Rough figures, taken from calculations and perturbed at random.

Result for CsS (011) on CaSc₂O₄ (001), approximate r2SCAN+rVV10 with HSE06 band edges level, hole barrier from CsS into CaSc₂O₄: 2.06 eV.
When As₂Te₃ (001) on Ag₂BaSnSe₄ (010) is treated with approximate r2SCAN+rVV10 with HSE06 band edges, the hole barrier from As₂Te₃ into Ag₂BaSnSe₄ is 0.72 eV.
The value we adopt for the approximate r2SCAN+rVV10 with HSE06 band edges hole barrier from Ag₂SiS₃ into Al₅C₃N of Ag₂SiS₃ (10-1) on Al₅C₃N (0001) is about -1.65 eV.
At the approximate r2SCAN+rVV10 with HSE06 band edges level, the hole barrier from MgF₂ into SnSb₂Te₄ for MgF₂ (110) on SnSb₂Te₄ (0001) is about -6.93 eV.
